{"formula": "Sr3Ge5", "sg": "P-62m, no. 189", "xc": "ML-r2SCAN", "energy of the lowest plasmon mode [eV]": 12.9}
{"formula": "Ge(PO4)F", "sg": "Pnma, no. 62", "xc": "ML-r2SCAN", "vibrational contribution to the free energy at 1000 K [meV per atom]": -137}
{"formula": "CaLaRu2", "sg": "P4_2nm, no. 102", "xc": "ML-r2SCAN", "solar absorptance of an opaque sample [%]": 44.1}
{"formula": "Ba6IrPd2", "sg": "Pnnm, no. 58", "xc": "ML-r2SCAN", "spin polarization P at the Fermi energy [%]": -5}
{"formula": "K2PtO3", "sg": "C2/c", "xc": "ML-r2SCAN + SOC", "conduction-band spin splitting [meV]": 0.0}
{"formula": "OsPd14Zn", "sg": "Amm2, no. 38", "xc": "ML-r2SCAN", "bandgap calculated with spin–orbit coupling (SOC) [eV]": 0.00}
{"formula": "In(SO3)Cl", "sg": "Pnma, no. 62", "xc": "ML-r2SCAN", "C66 [GPa]": 13.6}
{"formula": "Ba6LaIn3B10Ru6Pt4", "sg": "Immm, no. 71", "xc": "ML-r2SCAN", "real dielectric function ε_1(633 nm)": 4.2}
{"formula": "ZrNbPt", "sg": "Pnma, no. 62", "xc": "ML-r2SCAN", "λ_dip (reflectance) [nm]": 450}
{"formula": "P4/mbm Nb3Si2(100) on P63/mmc CuS(0001), fit 2", "xc": "ML-r2SCAN+rVV10", "shortest interatomic distance across the interface [angstrom]": 2.24}
{"formula": "AgTh4N3", "sg": "R-3m, no. 166", "xc": "ML-r2SCAN", "cell volume per atom [Å³/atom]": 19.5}
{"formula": "NiAg4Ga4", "sg": "I4/mmm, no. 139", "xc": "ML-r2SCAN", "ε″(633 nm)": 22.6}
{"formula": "Sr3Si5", "sg": "P-62c, no. 190", "xc": "ML-r2SCAN", "transverse sound velocity [km/s]": 3.37}
{"formula": "CdTi2O2(PO4)2", "sg": "P21/c", "xc": "ML-r2SCAN", "vibrational contribution to the free energy at 50 K [meV per atom]": 87.0}
{"formula": "Ti2AlN(0001) on Sc2Te3(001)", "xc": "ML-r2SCAN+rVV10 with HSE06 band edges", "remark": "this method failed a lab check", "Schottky barrier to the valence band [eV]": 0.29}
{"formula": "AlGa3Se5", "sg": "I2_12_12_1, no. 24", "xc": "ML-HSE06", "predicted min. direct gap [eV]": 2.09}
{"formula": "La2Mo2GeAs", "sg": "P-6m2, no. 187", "xc": "ML-r2SCAN", "C_abs/V of a small sphere in water (400–700 nm) [μm²/μm³]": 12.0}
{"formula": "RbSrAsO4", "sg": "Cmcm, no. 63", "xc": "ML-r2SCAN shifted to the HSE06 gap", "direct absorption onset at α = 1 μm⁻¹ [eV]": 6.23}
{"formula": "Hf3Lu2In3", "sg": "Immm, no. 71", "xc": "ML-r2SCAN", "density of states at the Fermi level [per eV per atom]": 0.68}
{"formula": "KLi2NbIr2F18", "sg": "P-6, no. 174", "xc": "ML-r2SCAN", "Poisson ratio": 0.280}
{"formula": "KLi2(SH)3", "sg": "P-1, no. 2", "xc": "ML-r2SCAN+rVV10", "C12 [GPa]": 11}
{"formula": "TiMoN2", "sg": "Pnma, no. 62", "xc": "ML-r2SCAN", "cell volume per atom [Å³/atom]": 9.70}
{"formula": "Ti8RhZn3", "sg": "P4/mmm, no. 123", "xc": "ML-r2SCAN", "electronic density of states at the Fermi level N(E_F) [per eV per atom]": 0.667}
{"formula": "Cs2MoOCl5", "sg": "Pnma, no. 62", "xc": "ML-r2SCAN+U+rVV10", "mean-field ordering temperature [K]": 3.2}